AsH6N2F5 is characterized by a room-temperature ML-estimated volume per atom of 9.56 Å³/atom.
Dy5O2I9 is characterized by a room-temperature ML-estimated volume per atom of 31.9 Å³/atom.
Hf7H9N3 is characterized by a room-temperature ML-estimated volume per atom of 9.16 Å³/atom.
Cr0.25V0.75 is characterized by a room-temperature ML-estimated volume per atom of 12.83 Å³/atom.